Surrogate-model predictions

Compound  Space group  System  Method  Remark  Result
Al2O3  -  interstitial Co atoms, q = +2, θ-phase  ML-HSE06  -  migration barrier 0.42 eV
bulk 2H-MoS2  -  nearest-neighbour configuration of the Cl_S substitutional defect and a single O atom replacing S  ML-HSE06  -  association energy for Cl_S(0) + O_S(0) → Cl_S–O_S(0) 0.17 eV
diamond  -  extra C atom between lattice sites paired with Ni at an interstitial site at nearest-neighbour distance  ML-HSE06  -  binding energy for C_i(0) + Ni_i(0) → C_i–Ni_i(0) 3.05 eV
anatase TiO2  -  first-neighbour pair formed by the Ni_i defect and Sn occupying one Ti site  estimated HSE06  -  energy released by the reaction Sn_Ti(0) + Ni_i(0) → Sn_Ti–Ni_i(0) 0.09 eV
wurtzite GaN  -  nearest-neighbor pair of a Ga interstitial and O replacing a N atom  ML-HSE06  shallow levels aren't counted  +1/0 charge-state transition energy above the VBM 2.78 eV
monoclinic ZrO2  -  Mn on the Zr sublattice directly beside the Zr vacancy  surrogate HSE06  shallow levels aren't counted  position of the -1/-2 level above the VBM 1.99 eV
4H-SiC  -  Mn_Si with a neighbouring V_Si with charge -1  ML-predicted r2SCAN  -  long-range migration barrier 3.93 eV
HfZrO4  Pc  W_Hf-Be_i pair, an ordered alloy  surrogate HSE06  -  energy gain upon W_Hf(+2) + Be_i(+2) → W_Hf–Be_i(+4) -0.14 eV
β-Ga2O3  -  C_O–V_O pair [-2]  surrogate r2SCAN  -  migration barrier 3.57 eV
bixbyite In2O3  -  iron at an indium site next to sodium substituting for indium  surrogate HSE06  shallow levels aren't counted  ε(-1/-2) referenced to the valence band edge 1.55 eV
2H-WS2  -  Al on W's site next to Zr on W's site  estimated HSE06  -  complex binding energy for total charge -1 0.23 eV
bulk hexagonal BN  -  K on B's site next to Zn on B's site  surrogate HSE06  -  binding energy, neutral complex from neutral partners 1.5 eV